formula, theory, remark, work of separation W_sep without relaxation [J/m2]
Cd3Cu gate electrode on a-HfO2, ML-r2SCAN, a learned potential made the glass, 0.56
FeW gate electrode on a-Al2O3, ML-r2SCAN, a learned potential made the glass, 2.45
CrMg on amorphous HfO2, ML-r2SCAN, a learned potential made the glass, 1.97
"crystalline W3Ta gate electrode on a-HfO2, with 7 O/nm² at the interface", ML-r2SCAN, a learned potential made the glass, 3.06
crystalline Sc gate electrode on a-ZrO2, ML-r2SCAN, a learned potential made the glass, 5.22
"Sn3Be gate electrode on a-ZrO2, with 2 O/nm² at the interface", ML-r2SCAN, a learned potential made the glass, 2.33
crystalline Ni3Tc gate electrode on a-Al2O3, ML-r2SCAN, a learned potential made the glass, 1.58
NbSi gate electrode on a-ZrO2, ML-r2SCAN, a learned potential made the glass, 1.82
largely disordered BaRu on amorphous HfO2 with 2 O/nm² between them, ML-r2SCAN, a learned potential made the glass, 2.71
MnMo on amorphous Al2O3, ML-r2SCAN, a learned potential made the glass, 2.36
"MnNb gate electrode on a-Al2O3, with 4.5 O/nm² at the interface", ML-r2SCAN, a learned potential made the glass, 2.38
crystalline ZrNi on amorphous ZrO2, ML-r2SCAN, a learned potential made the glass, 4.06
crystalline HfSc gate electrode on a-HfO2, ML-r2SCAN, a learned potential made the glass, 4.27
Os3Pt gate electrode on a-ZrO2, ML-r2SCAN, a learned potential made the glass, 2.03
"crystalline Nb3ZrN4 gate electrode on a-HfO2, with 7 O/nm² at the interface", ML-r2SCAN, a learned potential made the glass, 4.29
"NiSi3 gate electrode on a-HfO2, with 2 O/nm² at the interface", ML-r2SCAN, a learned potential made the glass, 2.76